Within ML-r²SCAN+rVV10, AlF₇Ni (P4₂/m, #84) is found to have a shear modulus of 36.2 GPa.

Within an ML model of a learned potential, Si–Sc–O glass (18.2 at.% Si, 18.2 at.% Sc and 63.6 at.% O) is found to have a density of 2.96 g/cm³.

Within ML-r²SCAN with HSE06 band edges, YGa on diamond(110) (remark: this method failed a lab check) is found to have an electron barrier of 4.18 eV.

H2SO3 (P212121) was studied in ML-r²SCAN+rVV10, where its mean electron mass equals 2.13 electron masses.

F₄MnNa (P2₁/c, #14) (T/K = 300) was studied in ML-r²SCAN+U, where its isotopically pure lattice thermal conductivity equals 1.87 W/(m K).

In0.375Ga0.625As0.875Sb0.125/In0.3125Ga0.6875As on GaAs0.375Sb0.625(001) was studied in ML-HSE06 + SOC (remark: this method failed a lab check), where its electron barrier from the first layer into the second equals 0.00 eV.

Within ML-DFT-r2SCAN, crystalline TaHf on an amorphous ZrO₂ substrate, with 4.5 interfacial O atoms per nm² (remark: a learned potential made the glass) is found to have a unrelaxed work of separation of 3.66 J/m².

Ca₂SiO₄(010) with a ZrIr₃(110) overlayer was studied in ML-r²SCAN+rVV10 with HSE06 band edges (remark: this method failed a lab check), where its electron barrier equals 1.91 eV.